# Values estimated by a neural network for possibly hypothetical materials

ML-r²SCAN gives Fe6Nb3Zr20Ge16 in C2 (remark: without LO-TO splitting) a highest phonon wavenumber at q = 0 (without LO–TO splitting) of 300 1/cm. ML-r2SCAN+rVV10 predicts that Co3Ta2Hf3C in P4/mmm has an incompressibility of 190 GPa. ML-r2SCAN+rVV10 with HSE06 band edges gives Hf (0001) deposited on TiO2 (110) (rutile structure) an n-type Schottky barrier of 0.25 eV. ML-r2SCAN+rVV10 with HSE06 band edges predicts that Nb on W's site in W7MoSe16 in P-6m2 (remark: further charges may be stable) has a (-/0) acceptor level above the valence band of 0.10 eV. ML-r²SCAN predicts that La2SbO5(010) surface in P-1 has an ionization potential (IP) of 5.01 eV. ML-DD-RSH-CAM gives O on the Te site in AlInCu2Te4 in I-4 (remark: further charges may be stable) a (-/0) acceptor level above the valence band of 1.17 eV. ML-HSE predicts that Nb4GaS8(11-23) surface in R3m (from the bulk band edges) has an ionization potential (IP) of 5.54 eV. ML-r²SCAN predicts that Zn4Li3SbS8 in P-4 has an electron band mass of 0.58 mₑ.